orthorhombic yttrium gadolinium niobium oxide (YGd2NbO7) [Imma] by ML-r²SCAN => shear modulus 93 GPa